Machine-learning estimates, not calculations

| Formula | Method | Remark | Result |
|---|---|---|---|
| P3m1 CuScS$_2$(11$\bar{2}$0) with a P6$_3$/mmc MoSe$_2$(0001) overlayer | surrogate r2SCAN+rVV10 | - | work of separation (WoS) 0.4 J m⁻² |
| Fm$\bar{3}$m CsF(100) with a Fm$\bar{3}$m NbN(100) overlayer | surrogate r2SCAN+rVV10 | this method failed a lab check: work of separation | work of separation (WoS) 0.5 J m⁻² |
| Fm$\bar{3}$m Co$_2$FeAl(100) with a Fm$\bar{3}$m LuS(100) overlayer | surrogate r2SCAN+rVV10 | - | work of separation (WoS) 2.4 J m⁻² |
| Cmcm ScGe(111) with a Cmcm Hf$_3$AlN(021) overlayer | surrogate r2SCAN+rVV10 | - | work of separation (WoS) 2.7 J m⁻² |
| Pm$\bar{3}$m MgAu(110) with a Fm$\bar{3}$m Pb(111) overlayer | surrogate r2SCAN+rVV10 | - | work of separation (WoS) 1.3 J m⁻² |
| La(001) on ZnWO4(010) (wolframite structure) | surrogate r2SCAN+rVV10 | this method failed a lab check: a work of adhesion's change between two substrates | interfacial cleavage energy 1.9 J m⁻² |
| R$\bar{3}$ ZnTiO$_3$(10$\bar{1}$4) with an I$\bar{4}$3d Bi$_4$Si$_3$O$_{12}$(110) overlayer | surrogate r2SCAN+rVV10 | - | work of separation (WoS) 0.9 J m⁻² |
| Immm Li$_2$PdO$_2$(011) with a P4/mbm Nb$_3$B$_2$(100) overlayer | surrogate r2SCAN+rVV10 | this method failed a lab check: work of separation | work of separation (WoS) 2.2 J m⁻² |
| F$\bar{4}$3m AgI(110) with a Pnma HfSi(110) overlayer | surrogate r2SCAN+rVV10 | this method failed a lab check: work of separation | work of separation (WoS) 1.1 J m⁻² |
| Pm-3m MgAu(111) on Pmn21 Ag3PSe4(010) | surrogate r2SCAN+rVV10 | this method failed a lab check: work of separation | work of separation (WoS) 1.2 J m⁻² |
| P6$_3$/mcm Zr$_5$Si$_3$(10$\bar{1}$0) with a Fm$\bar{3}$m Al(100) overlayer | surrogate r2SCAN+rVV10 | - | work of separation (WoS) 3.5 J m⁻² |
| P6$_3$/mmc SrAgP(10$\bar{1}$2) with a P$\bar{3}$m1 Sb$_2$Te(0001) overlayer | surrogate r2SCAN+rVV10 | this method failed a lab check: work of separation | work of separation (WoS) 0.7 J m⁻² |